Surrogate-model predictions

- Pnma Cr3C(011) on I-42d AgGaS2(110): ML-estimated r2SCAN+rVV10 (remark: this method failed a lab check: work of separation) work of separation W_sep 2.9 J m-2
- hexagonal GaN(0001)B with a cubic CoSi₂(111) overlayer: ML-estimated r2SCAN+rVV10 (remark: this method failed a lab check: work of separation) work of separation W_sep 2.3 J m-2
- orthorhombic FeP₂(010) with a TaN(10-10) (P-62m) overlayer: ML-estimated r2SCAN+rVV10 (remark: this method failed a lab check: work of separation) work of separation W_sep 2.8 J m-2
- Ca(111) bonded to B-ended MgB₂(0001): ML-estimated r2SCAN+rVV10 (remark: this method has passed no lab check, and failed one on pairs that react) work of separation W_sep 3.5 J m-2
- tetragonal CuGaS₂(101) with a trigonal Nd₂O₂Se(01-11) overlayer: ML-estimated r2SCAN+rVV10 work of separation W_sep 0.7 J m-2
- tetragonal BaWO₄(101) with a monoclinic LuNbO₄(010) overlayer: ML-estimated r2SCAN+rVV10 work of separation W_sep 0.6 J m-2
- tetragonal TiAl₃(101) with a tetragonal TiAl(001) overlayer: ML-estimated r2SCAN+rVV10 work of separation W_sep 3.8 J m-2
- orthorhombic GeS(100) with a monoclinic ZnV₂O₆(10-1) overlayer: ML-estimated r2SCAN+rVV10 work of separation W_sep 0.5 J m-2
- orthorhombic YScO₃(001) with a cubic Pd(110) overlayer: ML-estimated r2SCAN+rVV10 (remark: this method failed a lab check: work of separation) work of separation W_sep 1.7 J m-2
- Cmcm NiB(010) on I-42d MgGeP2(100): ML-estimated r2SCAN+rVV10 (remark: this method failed a lab check: work of separation) work of separation W_sep 1.8 J m-2
- P42/n Nb3Si(100) on P3121 GeO2(01-11): ML-estimated r2SCAN+rVV10 (remark: this method failed a lab check: work of separation) work of separation W_sep 3 J m-2
- cubic Fe(111) with a cubic HfW₂(111) overlayer: ML-estimated r2SCAN+rVV10 work of separation W_sep 4.7 J m-2
- Pm-3n Nb3Pt(100) on Pnma Ru4Si3(001): ML-estimated r2SCAN+rVV10 work of separation W_sep 4.6 J m-2
- cubic ThP(100) with a hexagonal YCo₅(0001) overlayer: ML-estimated r2SCAN+rVV10 work of separation W_sep 3.2 J m-2
- tetragonal BiOI(001) with a cubic LaMg(110) overlayer: ML-estimated r2SCAN+rVV10 (remark: this method failed a lab check: work of separation) work of separation W_sep 0.7 J m-2
- monoclinic Pt₃Si(110) with a tetragonal Ni₃P(101) overlayer: ML-estimated r2SCAN+rVV10 work of separation W_sep 3.2 J m-2
- monoclinic Pd₇Se₂(001) with a cubic Ti₃AlN(110) overlayer: ML-estimated r2SCAN+rVV10 work of separation W_sep 4.3 J m-2
- monoclinic HgCdO₂(11-1) with a tetragonal KAgO(110) overlayer: ML-estimated r2SCAN+rVV10 work of separation W_sep 0.6 J m-2
- cubic Ta(110) with an orthorhombic PtSi(011) overlayer: ML-estimated r2SCAN+rVV10 work of separation W_sep 3.9 J m-2
- Pm-3n Nb3Te(100) on Pm-3m YPt3(100): ML-estimated r2SCAN+rVV10 work of separation W_sep 4.8 J m-2
- orthorhombic Cu₃Al(001) with a cubic TiRu(111) overlayer: ML-estimated r2SCAN+rVV10 work of separation W_sep 3.8 J m-2
- hexagonal Hf(0001) with a cubic LaPd₃(100) overlayer: ML-estimated r2SCAN+rVV10 work of separation W_sep 4.6 J m-2
- hexagonal Cr₂AlC(0001) with a cubic NdB₆(111) overlayer: ML-estimated r2SCAN+rVV10 work of separation W_sep 4.1 J m-2
- tetragonal Bi₂O₂Te(112) with a cubic Pd(100) overlayer: ML-estimated r2SCAN+rVV10 (remark: this method failed a lab check: work of separation) work of separation W_sep 2 J m-2